# A fitted model's guesses for known or invented materials

## Hf6Pd3Sc (space group P21/m)
ML-DFT-PBEsol results
ΔEf: -0.4 eV/atom